Estimates for ideal, clean interfaces

Formula; Functional; Remark; Result
3C-Ag(111)/CsCl-type ErMg(111) junction; surrogate r²SCAN+rVV10; -; work of separation per unit area 2.21 J/m²
Ca(111) on YAlO3(010) (orthorhombic perovskite structure); surrogate r²SCAN+rVV10; this method failed a lab check: a work of adhesion's change between two substrates; interface separation energy 2.72 J/m²
Pb(111) on rock salt-type TiC(001); surrogate r²SCAN+rVV10; this method has passed no lab check, and failed one on pairs that react; interface separation energy 1.12 J/m²
Imma SiB3(100) on I-42d CdSnAs2(100); surrogate r²SCAN+rVV10; -; work of separation per unit area 2.03 J/m²